Approximate values from a learned model for real and hypothetical materials:

We ran ML-DFT-r2SCAN on NbCr2MoIr2 [I-42m] and found that its estimated bandgap is 0.0 eV. When CaNi₃ZnAl [P2/m, monoclinic] is calculated with ML-DFT-r2SCAN, the estimated bandgap is 0.0 eV. We ran ML-DFT-r2SCAN on La₂PtZr₃As₄ [P-4m2, tetragonal] and found that its estimated bandgap is 0.0 eV. When Cs₆Rb₃V₇Sn₆Br₂₄Cl₁₈ [P-1, triclinic] is calculated with ML-r²SCAN+U+rVV10, the estimated bandgap is 0.4 eV. We ran ML-DFT-r2SCAN on Ba3Hg2ScO9 [P-3m1] and found that its estimated bandgap is 0.0 eV. We ran ML-DFT-r2SCAN on NiPd₂As₄ [C2/m, monoclinic] and found that its estimated bandgap is 0.0 eV. We ran ML-DFT-r2SCAN on MnRuPb12 [Amm2] and found that its estimated bandgap is 0.0 eV. When Mo₄Te₂O₉ [C2/c, monoclinic] is calculated with ML-r²SCAN+U, the estimated bandgap is 0.8 eV. When C₁₄F₁₅N₃O₄ [P-1, triclinic] is calculated with ML-r²SCAN+rVV10, the estimated bandgap is 2.5 eV. When Mg3Ni8Sn [R3m] is calculated with ML-DFT-r2SCAN, the estimated bandgap is 0.0 eV. We ran ML-DFT-r2SCAN on Sc₄AgGa₅ [P4/mmm, tetragonal] and found that its estimated bandgap is 0.0 eV. When LiCo₂F₆ [P1, triclinic] is calculated with ML-r²SCAN+U, the estimated bandgap is 1.2 eV.